ML-r²SCAN gives NaGeNbO5 [C2/c, no. 15] (T = 300 K) a heat capacity weighted anharmonic linewidth percent of frequency of 5.2.